Machine-learning estimates, not calculations

compound  functional  remark  work of separation [J/m²]
Ta2C (01−11) covered by Pt (001)  surrogate r²SCAN+rVV10  this method has passed no lab check, and failed one on pairs that react  5.06
V2C (111) with a Mn2Au (001) overlayer  surrogate r²SCAN+rVV10  -  4.03
cubic GeTe (100) with a Cu3Sn (021) overlayer  surrogate r²SCAN+rVV10  this method failed a lab check: work of separation  1.03
SmSF (001) with a Ho (10-10) overlayer  surrogate r²SCAN+rVV10  this method failed a lab check: work of separation  2.21
InSe (0001) [P-6m2] with a SrZnF4 (112) overlayer  surrogate r²SCAN+rVV10  -  0.34
rhombohedral Ga2O3 (10-11) with a ThGe (100) overlayer  surrogate r²SCAN+rVV10  this method failed a lab check: work of separation  2.44
rhombohedral Ga2O3 (01-12) with a Hf3Te2 (001) overlayer  surrogate r²SCAN+rVV10  this method failed a lab check: work of separation  0.49
Co2MnSi (111) with a V3Sn (111) overlayer  surrogate r²SCAN+rVV10  -  5.41
P63/mmc MnAs(10-10) on P6/mmm YbSi2(11-21)  surrogate r²SCAN+rVV10  -  1.77
Pnnm PtGe2(110) on P6/mmm MgB2(10-10)  surrogate r²SCAN+rVV10  -  2.09
tetragonal GeO2 (100) with a Ti8C5 (01-12) overlayer  surrogate r²SCAN+rVV10  this method failed a lab check: work of separation  2.7
PtGe (011) with a Ni (100) overlayer  surrogate r²SCAN+rVV10  -  2.97